# A fitted model's guesses (not calculations)

ordered Hg1.5Mg0.5Tl3 [P21/m], (1 0 -2) surface plane; ML-r2SCAN meta-GGA; work function: 3.72 eV
Ba6Au3Sb [P21/m], (012) surface; ML-DFT (PBEsol); work function: 2.51 eV
PdSn2 [Cmce], (1 1 0) surface plane; ML-r2SCAN meta-GGA; work function: 4.44 eV
Ag4HfIn6Rh7Zn2 [P4/mmm], (1 0 1) surface plane; ML-r2SCAN meta-GGA; work function: 4.37 eV
Pd3Y [Pm-3m], (2 1 1) surface plane; ML-r2SCAN+rVV10; work function: 4.01 eV
NNb2 [Pbcn], (0 1 0) surface plane; ML-r2SCAN meta-GGA; work function: 3.46 eV
Ge6Hf2Ta [C222], (0 0 1) surface plane; ML-r2SCAN meta-GGA; work function: 3.94 eV
AsSSc [Pnma], (1 0 1) surface plane; ML-r2SCAN+rVV10; work function: 4.54 eV
PdRh [Pnma], (111) surface; ML-r2SCAN meta-GGA; work function: 4.93 eV
Ca3Mn [Pnma], (0 3 1) surface plane; ML-r2SCAN meta-GGA; work function: 2.86 eV
O16Sc9Zr3 [R3], (01-12) surface plane; ML-r2SCAN meta-GGA; work function: 2.59 eV
Ge2LaSn [P4/mmm], (1 0 1) surface plane; ML-r2SCAN meta-GGA; work function: 3.76 eV